Estimated by a model fitted to DFT

formula; functional; remark; result
P42/mnm CoGa3(001) on P4/nmm SrHBr(001); ML-r2SCAN+rVV10; this method failed a lab check: work of separation; work per unit area to separate the interface into two free surfaces 0.4 J m⁻²
LaAsTe(001) covered by MnGa(001); ML-r2SCAN+rVV10; this method failed a lab check: work of separation; work per unit area to separate the interface into two free surfaces 1.79 J m⁻²
BaMg2P2(0001) covered by Bi2Te3(0001); ML-r2SCAN+rVV10; -; work per unit area to separate the interface into two free surfaces 0.54 J m⁻²
Cmce Ga(111) on P-3m1 SrMg2As2(0001); ML-r2SCAN+rVV10; this method failed a lab check: work of separation; work per unit area to separate the interface into two free surfaces 1.04 J m⁻²
GaPO4(0001) covered by Cu3Sn(100); ML-r2SCAN+rVV10; this method failed a lab check: work of separation; work per unit area to separate the interface into two free surfaces 1.51 J m⁻²
I4/mmm HfH2(101) on P21/m TaS3(10-1); ML-r2SCAN+rVV10; -; work per unit area to separate the interface into two free surfaces 1.35 J m⁻²
VH2(111) covered by YNi2(111); ML-r2SCAN+rVV10; -; work per unit area to separate the interface into two free surfaces 2.62 J m⁻²
WSe2(0001) covered by MgSe(100); ML-r2SCAN+rVV10; -; work per unit area to separate the interface into two free surfaces 0.32 J m⁻²
BaTiF6(10-10) covered by Bi2Ir2O7(100); ML-r2SCAN+rVV10; this method failed a lab check: work of separation; work per unit area to separate the interface into two free surfaces 0.47 J m⁻²
Li(100) covered by Ti3O(10-10); ML-r2SCAN+rVV10; -; work per unit area to separate the interface into two free surfaces 1.9 J m⁻²
AlAs(110) covered by TiSi2(111) (Fddd); ML-r2SCAN+rVV10; this method failed a lab check: work of separation; work per unit area to separate the interface into two free surfaces 1.14 J m⁻²
AlGaAs2(100) [zincblende (110)] covered by Fe(110); ML-r2SCAN+rVV10; this method failed a lab check: work of separation; work per unit area to separate the interface into two free surfaces 2.45 J m⁻²
ZnSnF6(01-12) covered by SrF2(111); ML-r2SCAN+rVV10; -; work per unit area to separate the interface into two free surfaces 0.49 J m⁻²
AlAs(110) covered by InP(110); ML-r2SCAN+rVV10; -; work per unit area to separate the interface into two free surfaces 1.91 J m⁻²
Pm-3n V3Ge(110) on I-42d SiO2(110); ML-r2SCAN+rVV10; this method failed a lab check: work of separation; work per unit area to separate the interface into two free surfaces 2.73 J m⁻²
Sb(0001) in contact with NiGe(111) (MnP type); ML-r2SCAN+rVV10; this method has passed no lab check, and failed one on pairs that react; reversible work per unit area to separate the interface into two free surfaces 0.85 J m⁻²